Properties predicted by machine learning for known or invented materials (not first-principles results).

Crystal	Space group	Functional	Result
C₄H₆Co₂F₆O₇S₂	#2	ML-r2SCAN+rVV10	valence-band hole effective mass 28 mₑ
Ca₃ZnZr₂Ti₂O₁₂	#86	ML-r2SCAN	valence-band hole effective mass 3.0 mₑ
AlSi₃C₃N	#160	ML-HSE06 with spin-orbit coupling where it matters, averaged at 300 K, over all directions	direction-averaged hole mass from HSE06 0.8 mₑ
PrErTeSeO	#72	ML-r2SCAN	valence-band hole effective mass 0.4 mₑ
CaMn(SO₄)₂	#31	ML-r2SCAN+U	valence-band hole effective mass 11 mₑ
MgCSiO₅	#1	ML-r2SCAN	valence-band hole effective mass 7 mₑ
CaCu₂(SeO₃)₂Cl₂	#4	ML-r2SCAN	valence-band hole effective mass 11 mₑ
AgGaP₂Se₆	#61	ML-r2SCAN+rVV10	valence-band hole effective mass 2.3 mₑ